According to ML-HSE06 + SOC, InAs/AlPSb (Sb content 56.25%) (substrate: InP(110)) (remark: this method failed a lab check) has a band offset CBM(AlP₀.₄₃₇₅Sb₀.₅₆₂₅) − CBM(InAs) of 0.84 eV.

According to ML-HSE06 + SOC, In0.5625Ga0.4375As/In0.625Ga0.375As on InP(001) (remark: this method failed a lab check) has a band offset CBM(In₀.₆₂₅Ga₀.₃₇₅As) − CBM(In₀.₅₆₂₅Ga₀.₄₃₇₅As) of -0.05 eV.

At the ML-HSE06 + SOC level, In₀.₃₇₅Ga₀.₆₂₅As₀.₃₁₂₅P₀.₆₈₇₅/InAlP (In content 25%) (substrate: In₀.₃₇₅Ga₀.₆₂₅As(110)) (remark: this method failed a lab check) shows a band offset CBM(In₀.₂₅Al₀.₇₅P) − CBM(In₀.₃₇₅Ga₀.₆₂₅As₀.₃₁₂₅P₀.₆₈₇₅) of 0.27 eV.

At the ML-HSE06 + SOC level, In0.875Ga0.125As0.125P0.875/AlAs0.5Sb0.5 on In0.375Al0.625As(001) (remark: this method failed a lab check) shows a band offset CBM(AlAs₀.₅Sb₀.₅) − CBM(In₀.₈₇₅Ga₀.₁₂₅As₀.₁₂₅P₀.₈₇₅) of 0.59 eV.

At the ML-HSE06 + SOC level, Al₀.₇₅Ga₀.₂₅As₀.₃₁₂₅Sb₀.₆₈₇₅/InAlP (In content 93.75%) (substrate: InP(110)) (remark: this method failed a lab check) shows a band offset CBM(In₀.₉₃₇₅Al₀.₀₆₂₅P) − CBM(Al₀.₇₅Ga₀.₂₅As₀.₃₁₂₅Sb₀.₆₈₇₅) of -0.51 eV.

According to ML-HSE06 + SOC, AlAs/In₀.₄₃₇₅Al₀.₄₃₇₅Ga₀.₁₂₅As₀.₀₆₂₅P₀.₉₃₇₅ (substrate: GaAs(001)) (remark: this method failed a lab check) has a band offset CBM(In₀.₄₃₇₅Al₀.₄₃₇₅Ga₀.₁₂₅As₀.₀₆₂₅P₀.₉₃₇₅) − CBM(AlAs) of 0.05 eV.

At the ML-HSE06 + SOC level, CdS/AlGaSb (Al content 6.25%) (substrate: InP(001)) (remark: this method failed a lab check) shows a band offset CBM(Al₀.₀₆₂₅Ga₀.₉₃₇₅Sb) − CBM(CdS) of 0.79 eV.

According to ML-HSE06 + SOC, CdSSe (Se content 43.75%)/InGaP (In content 87.5%) (substrate: InP(001)) (remark: this method failed a lab check) has a band offset CBM(In₀.₈₇₅Ga₀.₁₂₅P) − CBM(CdS₀.₅₆₂₅Se₀.₄₃₇₅) of 0.28 eV.

According to ML-HSE06 + SOC, In0.5625Al0.4375As/In0.375Al0.625As0.5Sb0.5 on InP(001) (remark: this method failed a lab check) has a band offset CBM(In₀.₃₇₅Al₀.₆₂₅As₀.₅Sb₀.₅) − CBM(In₀.₅₆₂₅Al₀.₄₃₇₅As) of 0.52 eV.

According to ML-HSE06 + SOC, Ge/SiGe (Ge content 71.875%) (substrate: Si₀.₃₇₅Ge₀.₆₂₅(001)) (remark: this method failed a lab check) has a band offset CBM(Si₀.₂₈₁₂₅Ge₀.₇₁₈₇₅) − CBM(Ge) of -0.07 eV.

At the ML-HSE06 + SOC level, Al₀.₈₇₅Ga₀.₁₂₅As₀.₄₃₇₅P₀.₅₆₂₅/InGaAs (In content 25%) (substrate: GaAs(001)) (remark: this method failed a lab check) shows a band offset CBM(In₀.₂₅Ga₀.₇₅As) − CBM(Al₀.₈₇₅Ga₀.₁₂₅As₀.₄₃₇₅P₀.₅₆₂₅) of -0.15 eV.

At the ML-HSE06 + SOC level, Al₀.₅₆₂₅Ga₀.₄₃₇₅As₀.₉₃₇₅Sb₀.₀₆₂₅/In₀.₆₈₇₅Al₀.₁₈₇₅Ga₀.₁₂₅As₀.₈₁₂₅Sb₀.₁₈₇₅ (substrate: GaAs(001)) (remark: this method failed a lab check) shows a band offset CBM(In₀.₆₈₇₅Al₀.₁₈₇₅Ga₀.₁₂₅As₀.₈₁₂₅Sb₀.₁₈₇₅) − CBM(Al₀.₅₆₂₅Ga₀.₄₃₇₅As₀.₉₃₇₅Sb₀.₀₆₂₅) of -0.61 eV.

According to ML-HSE06 + SOC, InGaSb (In content 6.25%)/InAsSb (Sb content 12.5%) (substrate: InAs(001)) (remark: this method failed a lab check) has a band offset CBM(InAs₀.₈₇₅Sb₀.₁₂₅) − CBM(In₀.₀₆₂₅Ga₀.₉₃₇₅Sb) of -0.85 eV.

At the ML-HSE06 + SOC level, Si0.84375Ge0.0625Sn0.09375/Si on Ge0.9Sn0.1(001) (remark: this method failed a lab check) shows a band offset CBM(Si) − CBM(Si₀.₈₄₃₇₅Ge₀.₀₆₂₅Sn₀.₀₉₃₇₅) of -0.24 eV.

At the ML-HSE06 + SOC level, AlGaAs (Al content 62.5%)/Al₀.₁₂₅Ga₀.₈₇₅As₀.₉₃₇₅P₀.₀₆₂₅ (substrate: GaAs(001)) (remark: this method failed a lab check) shows a band offset CBM(Al₀.₁₂₅Ga₀.₈₇₅As₀.₉₃₇₅P₀.₀₆₂₅) − CBM(Al₀.₆₂₅Ga₀.₃₇₅As) of -0.18 eV.

According to ML-HSE06 + SOC, AlAs0.75Sb0.25/Zn0.875Mg0.125Se on ZnSe(001) (remark: this method failed a lab check) has a band offset CBM(Zn₀.₈₇₅Mg₀.₁₂₅Se) − CBM(AlAs₀.₇₅Sb₀.₂₅) of -0.05 eV.

At the ML-HSE06 + SOC level, In0.5Al0.3125Ga0.1875As/AlAs on GaAs0.0625Sb0.9375(001) (remark: this method failed a lab check) shows a band offset CBM(AlAs) − CBM(In₀.₅Al₀.₃₁₂₅Ga₀.₁₈₇₅As) of 0.38 eV.

According to ML-HSE06 + SOC, AlSb/In0.5Ga0.5Sb on InP(001) (remark: this method failed a lab check) has a band offset CBM(In₀.₅Ga₀.₅Sb) − CBM(AlSb) of -0.24 eV.

According to ML-HSE06 + SOC, InAlAs (In content 56.25%)/GaSb (substrate: InAs(110)) (remark: this method failed a lab check) has a band offset CBM(GaSb) − CBM(In₀.₅₆₂₅Al₀.₄₃₇₅As) of 0.60 eV.

At the ML-HSE06 + SOC level, SiGe (Ge content 78.125%)/MgSTe (Te content 12.5%) (substrate: Ge(110)) (remark: this method failed a lab check) shows a band offset CBM(MgS₀.₈₇₅Te₀.₁₂₅) − CBM(Si₀.₂₁₈₇₅Ge₀.₇₈₁₂₅) of 0.41 eV.

At the ML-HSE06 + SOC level, InAlAs (In content 50%)/In₀.₂₅Al₀.₇₅As₀.₈₇₅P₀.₁₂₅ (substrate: InP(110)) (remark: this method failed a lab check) shows a band offset CBM(In₀.₂₅Al₀.₇₅As₀.₈₇₅P₀.₁₂₅) − CBM(In₀.₅Al₀.₅As) of 0.26 eV.

At the ML-HSE06 + SOC level, InAs/ZnMgTe (Zn content 31.25%) (substrate: In₀.₅Ga₀.₅Sb(001)) (remark: this method failed a lab check) shows a band offset CBM(Zn₀.₃₁₂₅Mg₀.₆₈₇₅Te) − CBM(InAs) of 1.72 eV.

At the ML-HSE06 + SOC level, In₀.₄₃₇₅Ga₀.₅₆₂₅As₀.₃₇₅Sb₀.₆₂₅/In₀.₅₆₂₅Ga₀.₄₃₇₅As₀.₈₁₂₅Sb₀.₁₈₇₅ (substrate: InP(110)) (remark: this method failed a lab check) shows a band offset CBM(In₀.₅₆₂₅Ga₀.₄₃₇₅As₀.₈₁₂₅Sb₀.₁₈₇₅) − CBM(In₀.₄₃₇₅Ga₀.₅₆₂₅As₀.₃₇₅Sb₀.₆₂₅) of -0.37 eV.

At the ML-HSE06 + SOC level, InGaP (In content 25%)/In₀.₁₂₅Al₀.₆₂₅Ga₀.₂₅As (substrate: GaAs₀.₁₈₇₅P₀.₈₁₂₅(001)) (remark: this method failed a lab check) shows a band offset CBM(In₀.₁₂₅Al₀.₆₂₅Ga₀.₂₅As) − CBM(In₀.₂₅Ga₀.₇₅P) of -0.29 eV.